{"formula": "Yb8NbIn2Co2Ag8", "sg": "I4/mmm", "case": "(301) surface", "xc": "ML-DFT (r2SCAN)", "work function [eV]": 3.44}
{"formula": "HgₓMg₁₋ₓS (x = 0.125)/MgS₁₋ₓSeₓ (x = 0.3125) (substrate: Si₀.₂₅Ge₀.₇₅(001))", "xc": "ML-HSE06 with spin–orbit coupling", "remark": "this method failed a lab check", "conduction band offset of the second layer with respect to the first layer [eV]": 0.61}
{"formula": "cubic F48 S7 W1(110) slab", "sg": "Im3̄m", "case": "from the bulk band edges", "xc": "ML-hybrid DFT (HSE06)", "E_vac − E_VBM [eV]": 11.02}
{"formula": "SiGe₃ covered by a-Al₀.₆Ti₀.₄O₁.₂₄N₀.₃₁", "xc": "ML-r2SCAN with hybrid band edges", "remark": "a learned potential made the glass; this method failed a lab check", "conduction-band offset ΔEc (insulator relative to the semiconductor) [eV]": 1.08}
{"formula": "double-layer CuSe₂O", "xc": "ML-r2SCAN+rVV10", "remark": "this method failed a lab check", "reversible work of separation per unit interface area [J/m^2]": 0.349}
{"formula": "CaZrₓSn₁₋ₓO₃ (x = 0.75)/BaTiO₃ (substrate: BaSnO₃(001))", "xc": "an ML model of a dielectric-dependent hybrid with spin–orbit coupling", "remark": "this method failed a lab check", "valence band offset of the first layer with respect to the second layer [eV]": -0.85}
{"formula": "CoAu3Zn6", "sg": "P3m1", "xc": "ML-DFT (r2SCAN)", "modulus of rigidity [GPa]": 27.7}
{"formula": "BaSr4O5", "sg": "R-3m", "xc": "ML-DFT (r2SCAN)", "predicted electronic band gap [eV]": 3.25}